{"formula": "CdTe (110) covered by LaTe", "xc": "ML-r²SCAN with HSE06 band edges", "remark": "this method failed a lab check", "n-type Schottky barrier [eV]": -0.03}
{"formula": "Ru3SMo", "sg": "Pm-3m", "case": "(211) surface", "xc": "ML-DFT-r2SCAN", "surface energy σ [J m-2]": 1.18}
{"formula": "manganese selenite (MnSeO₃)", "sg": "Pnma", "case": "(110) slab", "xc": "ML-r²SCAN+rVV10", "surface energy σ [J m-2]": 0.58}
{"formula": "SrZn₂As₂ (strontium zinc arsenide)", "sg": "P3̄m1", "xc": "ML-DFT-r2SCAN", "hole effective mass [m_e]": 0.34}
{"formula": "CuCa₂TeO₆", "sg": "P2₁/c", "xc": "ML-DFT-r2SCAN", "hole effective mass [m_e]": 4.2}
{"formula": "NbInCuSb₄Ru₄", "sg": "Cm", "xc": "ML-DFT-r2SCAN", "bare plasma frequency ωpl [eV]": 2.10}
{"formula": "film of Fm3̄m Pt (111) on I4₁/amd Mg₂NF (001)", "xc": "ML-r²SCAN+rVV10 with HSE06 band edges", "remark": "this method failed a lab check", "n-type Schottky barrier [eV]": 2.14}
{"formula": "Sr12CoCuMo5Ru5", "sg": "F-43m", "xc": "ML-DFT-r2SCAN", "bare plasma frequency ωpl [eV]": 1.75}
{"formula": "Ba₂LiGaP₃ (barium lithium gallium phosphide)", "sg": "C2/m", "xc": "ML-r²SCAN+rVV10", "average electron effective mass [m_e]": 0.53}
{"formula": "ordered AlSb₀.₅P₀.₅", "sg": "P4̄m2", "xc": "ML-DFT-HSE06", "predicted band gap [eV]": 1.14}
{"formula": "Ni₄PdIn intermetallic", "sg": "F4̄3m", "xc": "ML-DFT-r2SCAN", "bare plasma frequency ωpl [eV]": 4.64}
{"formula": "LuTeI", "sg": "P3m1", "xc": "ML-r²SCAN+D4", "B0 [GPa]": 17.8}